# Predictions of a model fitted to DFT for possibly hypothetical materials

Calculations on cubic Ca2 Ir2 N7 in Fd-3m, No. 227 with ML-DFT (r2SCAN) yield an optical reflectivity R at 450 nm of 33.3 %. Calculations on Ag5PdSe8 in F-43m with ML-DFT (r2SCAN) yield a longitudinal sound velocity vL of 3.42 km s⁻¹. With ML-r2SCAN+U, we obtain for AlGa2MoC3N3 in R3 a stiffness coefficient c44 of 33.6 GPa. With ML-DFT (r2SCAN), we obtain for monoclinic Na5 O6 Os1 in C2/m, No. 12 a separation between the lowest conduction band and the next one of the same spin of 0.07 eV.